Formula, Symmetry, Case, Method, Remark, Result
PtSn2 in contact with Si (110), -, -, ML-r²SCAN, -, interface energy 0.6 J/m²
Cd2 Hg3 S4 Te4 Zn3, P-1, -, ML-r²SCAN+rVV10, -, shear modulus 17 GPa
Ba1 S4 Sc2, Pnma, (001) face, ML-r²SCAN, -, ionization potential 5.8 eV
"ZrO2–crystalline NbAlN2 interface, with 7 O/nm² at the interface", -, -, ML-r²SCAN, a learned potential made the glass; this method failed a lab check, effective work function 4.4 eV